These calculated values have been blurred a little, so none is exact.

For crystalline TaVN<sub>2</sub> in contact with amorphous HfO<sub>2</sub>, with 2 O/nm² at the interface (remark: a learned potential made the glass), approximate DFT-r2SCAN gives the work of separation W<sub>sep</sub> without relaxation as about 3.56 J/m².
Estimated ideal work of separation (unrelaxed) for a Ta<sub>2</sub>Se contact to 1L GaSe (approximate r2SCAN+rVV10): 0.69 J/m².
Applied to Sr3Nb on amorphous ZrO2 (remark: a learned potential made the glass), approximate DFT-r2SCAN gives the work of separation W<sub>sep</sub> without relaxation as about 3.60 J/m².
The approximate r2SCAN+rVV10 result for the ideal work of separation (unrelaxed) of a CuZn(110) contact to 1L MoSi<sub>2</sub>N<sub>4</sub> is 0.68 J/m².
Question: For monolayer MoSi2N4 on Ir(111), what is the ideal work of separation (unrelaxed) in approximate r2SCAN+rVV10? Answer: about 0.33 J/m².
If you need the ideal work of separation (unrelaxed) for a MoSi<sub>2</sub>(110) contact to 1L PdS<sub>2</sub> (remark: the sheet didn't stay whole), approximate r2SCAN+rVV10 gives about 1.2 J/m².
At the approximate r2SCAN+rVV10 level, the ideal work of separation (unrelaxed) for a Zn(10-10) contact to 1L MoSi<sub>2</sub>N<sub>4</sub> is 1.03 J/m².
Going by approximate DFT-r2SCAN, the work of separation W<sub>sep</sub> without relaxation for largely disordered AuTl in contact with amorphous ZrO<sub>2</sub>, with 4.5 O/nm² at the interface (remark: a learned potential made the glass) should be 2.6 J/m².
